Estimated by a model fitted to DFT

Crystal  Symmetry  System  Functional  Remark  Result
IGZO  P2/m  zinc-site germanium complexed with indium-site potassium, ordered arrangement of the alloy atoms  surrogate DFT-HSE06  -  binding energy (Ge<sub>Zn</sub><sup>+2</sup> + K<sub>In</sub><sup>0</sup> -> (Ge<sub>Zn</sub>–K<sub>In</sub>)<sup>+2</sup>, > 0 is attractive) 0.3 eV
α-alumina  -  oxygen-site chlorine complexed with aluminum-site scandium  ML-DFT-HSE06  -  binding energy (Cl<sub>O</sub><sup>+1</sup> + Sc<sub>Al</sub><sup>-1</sup> -> (Cl<sub>O</sub>–Sc<sub>Al</sub>)<sup>0</sup>, > 0 is attractive) 1.03 eV
rutile titanium dioxide  -  Mn<sub>i</sub> migration, q=+3  surrogate DFT-HSE06  -  migration barrier 0.9 eV
wurtzite gallium nitride  -  Mn<sub>i</sub> migration, q=0  estimated DFT-r2SCAN  -  migration barrier 0.96 eV
wurtzite aluminum nitride  P6<sub>3</sub>mc  aluminum-site molybdenum complexed with a beryllium interstitial defect  surrogate DFT-HSE06  -  binding energy (Mo<sub>Al</sub><sup>0</sup> + Be<sub>i</sub><sup>0</sup> -> (Mo<sub>Al</sub>–Be<sub>i</sub>)<sup>0</sup>, > 0 is attractive) 1.43 eV
ZrO2  P42/nmc  Na migration by the interstitial mechanism, tetragonal, charge +1  ML-estimated DFT-r2SCAN  -  migration barrier 1.92 eV
wurtzite zinc oxide  -  zinc-site aluminum complexed with zinc-site antimony  estimated DFT-HSE06  -  binding energy (Al<sub>Zn</sub><sup>+1</sup> + Sb<sub>Zn</sub><sup>+2</sup> -> (Al<sub>Zn</sub>–Sb<sub>Zn</sub>)<sup>+3</sup>, > 0 is attractive) -0.87 eV
bixbyite indium oxide  Ia-3  indium-site beryllium complexed with indium-site silicon  surrogate DFT-HSE06  -  binding energy (neutral defects, > 0 is attractive) 2.1 eV
4H-SiC  P63mc  Si on C's site next to Zn on Si's site  surrogate DFT-HSE06  -  binding energy (Si<sub>C</sub><sup>+1</sup> + Zn<sub>Si</sub><sup>0</sup> -> (Si<sub>C</sub>–Zn<sub>Si</sub>)<sup>+1</sup>, > 0 is attractive) 2.13 eV
β-gallium oxide  C2/m  oxygen-site phosphorus complexed with a hydrogen interstitial defect  ML-DFT-HSE06  -  binding energy (P<sub>O</sub><sup>-1</sup> + H<sub>i</sub><sup>+1</sup> -> (P<sub>O</sub>–H<sub>i</sub>)<sup>0</sup>, > 0 is attractive) 0.98 eV
hexagonal lanthanum oxide  -  lanthanum-site zirconium complexed with a nickel interstitial defect  surrogate DFT-HSE06  shallow levels aren't counted  trap level E<sub>t</sub> − E<sub>v</sub> (+2/+1) 2.75 eV
monoclinic hafnium oxide  -  W<sub>i</sub> migration, q=0  ML-estimated DFT-HSE06  -  migration barrier 2.95 eV
cassiterite (tin dioxide)  -  oxygen-site tellurium complexed with an oxygen vacancy  ML-DFT-HSE06  -  binding energy (Te<sub>O</sub><sup>0</sup> + V<sub>O</sub><sup>+2</sup> -> (Te<sub>O</sub>–V<sub>O</sub>)<sup>+2</sup>, > 0 is attractive) 1.12 eV
BN  F-43m  Ga on B's site next to interstitial Be  ML-DFT-HSE06  shallow levels aren't counted  trap level E<sub>t</sub> − E<sub>v</sub> (+1/0) 4.28 eV
BeO  P63mc  Ge migration by the vacancy mechanism, wurtzite, on Be's site, paired with a vacancy of Be, charge -2  estimated DFT-r2SCAN  -  migration barrier 2.26 eV
α-quartz germanium dioxide  P3<sub>1</sub>21  oxygen-site iodine complexed with germanium-site zinc  surrogate DFT-HSE06  -  binding energy (neutral defects, > 0 is attractive) 5.54 eV